# Predictions of a model fitted to DFT for possibly hypothetical materials

Calculations on a fluorite-type NiSi2(110)/bcc Mo(100) stack with ML-r2SCAN+rVV10 yield a ΔΦ (NiSi2 relative to Mo) of 0.8 eV.
With ML-r2SCAN+rVV10, we obtain for N1 Sn1 Sr2 Zn1 [#11] a hyperbolic window width of 0.63 eV.
Calculations on RbPaTeO6 [I-42m] with ML-r2SCAN shifted to the HSE06 gap yield a 589 nm birefringence of 0.03.
Calculations on Ca7Nb4VO12 [P3m1] with ML-PBE0 yield a maximum on-site magnetic moment of 2.1 Bohr magnetons.
Calculations on Au6 Ca2 Te9 [#191] with ML-r2SCAN meta-GGA yield a L* (CIELAB colour) of 68.
Calculations on O7 Sb1 Sn1 Ti1 Y1 [#143] with ML-r2SCAN + spin-orbit coupling yield a coefficient α of the linear-in-k spin splitting in the conduction band of 0.083 eV Å.
Calculations on SrMnAuMg2 [I-4m2] with ML-r2SCAN meta-GGA yield a ν of 0.32.
With ML-r2SCAN+rVV10, we obtain for Cd2 In1 Li1 Te4 [#121] a Young's modulus (Y) of 34 GPa.
Calculations on Pt2 Sb3 Zn2 [#63] with ML-r2SCAN meta-GGA yield a minimum Drude plasma frequency over polarization directions of 3.0 eV.
With ML-r2SCAN+rVV10 with HSE06 band edges, we obtain for orthorhombic GeSe(100) contacted by hcp Os(0001) (remark: this method failed a lab check) an EF − Ev at the interface of 1.0 eV.
With ML-r2SCAN meta-GGA, we obtain for As3 Cs4 Ni1 Te8 [#81] a total magnetic moment per atom of 0.00 Bohr magnetons per atom.
With ML-r2SCAN meta-GGA, we obtain for Fe4 Ge1 Nd1 Ta1 [#82] a lowest plasma frequency ωp of 1.8 eV.
Calculations on P2 Ru2 S1 [#36] with ML-r2SCAN+rVV10 yield a vF,rms of 3.3 ×10⁵ m/s.
Calculations on a (1 3 -1) slab of Ba1 Li1 Sb1 [#6] with ML-r2SCAN+rVV10 yield an estimated surface band gap of 0.9 eV.
With ML-r2SCAN+rVV10, we obtain for Al1 As2 Cs2 Li1 [#72] an energy separation between the two lowest conduction bands of 0.2 eV.
Calculations on Ga2 Sc1 Y2 [#127] with ML-r2SCAN meta-GGA yield a lowest volume plasmon energy Ep of 14 eV.
With ML-r2SCAN meta-GGA, we obtain for Re1 Sr2 Zn2 [#12] a second-order elastic constant C66 of 21 GPa.
With ML-r2SCAN and HSE06, we obtain for LiMgF4 [P21/c] a highest polar LO phonon frequency of 630 cm-1.
With ML-r2SCAN meta-GGA, we obtain for In3 La8 Rh6 Ru6 [#127] an Im ε_inter at ħω = 3 eV of 16.
Calculations on Ba13 Fe2 Sc1 Si2 [#25] with ML-r2SCAN meta-GGA yield a ρ × λ (best axis) of 80 ×10⁻¹⁶ Ω m².
With ML-r2SCAN+rVV10, we obtain for glassy SiO2-La2O3-B2O3-P2O5 (molar ratio 76.5:10.5:6.8:6.2) (remark: a learned potential made the glass) a mean bond distance of 1.82 Å.
Calculations on C4H12Cl3InN2 [#15] with ML-r2SCAN+rVV10 yield a splitting of the top two valence bands of 0.00 eV.
With ML-r2SCAN+rVV10 and r2SCAN, we obtain for Ag1 S2 Sc1 [#141] an e⁻ polaron binding energy of 38 meV.
With ML-r2SCAN + spin-orbit coupling, we obtain for As4 Cs2 O11 [#12] a coefficient α of the linear-in-k spin splitting in the conduction band of 0.000 eV Å.
With ML-r2SCAN + spin-orbit coupling, we obtain for O1 Sr1 Te1 Zn1 [#63] a coefficient α of the linear-in-k spin splitting in the conduction band of 0.000 eV Å.
Calculations on Ni2 Sn5 [#139] with ML-r2SCAN meta-GGA yield a spin polarization at the Fermi level of -2 %.
With ML-HSE06 + spin-orbit coupling, we obtain for the Al0.75In0.25P–Al0.5625Ga0.4375As0.9375Sb0.0625 heterointerface on a (001) AlP substrate an estimated energy gap of In0.25Al0.75P of 2.0 eV.
Calculations on Al3 Fe4 Sn2 Tm3 V3 Zn1 [#189] with ML-r2SCAN meta-GGA yield a hyperbolic window width of 0.00 eV.
With ML-r2SCAN meta-GGA, we obtain for Cu2Y2O5 [C2/c] an atomic volume of 12 Å^3/atom.
Calculations on Sc2TiB4S [P-6m2] with ML-r2SCAN meta-GGA yield a volume-specific absorption cross-section σ_abs/V of a small sphere in H₂O (400–700 nm) of 14 μm²/μm³.
With ML-r2SCAN meta-GGA, we obtain for Cu2 Ge3 Rh1 [#62] a N(EF) of 0.31 per eV per atom.
With ML-r2SCAN shifted to the HSE06 gap, we obtain for Au3 Cs2 F12 Na1 [#148] a n(E ⊥ c) at 589 nm of 1.6.